Estimates from a network trained on simulations for possibly hypothetical materials (not first-principles results)

When a Sn-on-Ga substitution in calcium gallate [Pnma] is calculated with an ML model of the study of a defect (r2SCAN, against HSE06's band edges) (remark: further charges may be stable), the ΔHf of the defect at EF = E_VBM + Eg/2 in its most favorable growth limit is -0.3 eV. When a-GeSiTeSe (atomic ratio Ge:Si:Te:Se = 27:10:42:21) is calculated with ML-r2SCAN+rVV10 (remark: a learned potential made the glass), the mass density is 4.8 g/cm^3. We ran ML-HSE06 hybrid DFT on amorphous Se96Al4 oxynitride with 9% N (remark: a learned potential made the glass) and found that its estimated band gap including tail states is 3.8 eV. We ran ML-r2SCAN meta-GGA on Nd3NiAlS7 (neodymium nickel aluminum sulfide) [P63] and found that its mh* is 3.0 m_e.